ML-r²SCAN predicts that tetragonal AgGa2 (I4_1/acd) has a 633 nm reflectance of 76.2 %.

ML-r²SCAN gives tetragonal NbWNi14 (I4/m) a 633 nm reflectance of 65.7 %.

ML-r²SCAN predicts that Er4AgGa3 (Pmma) has a 633 nm reflectance of 57.4 %.

ML-r²SCAN gives monoclinic Y2Pd2Si3 (C2/m) a 633 nm reflectance of 51.7 %.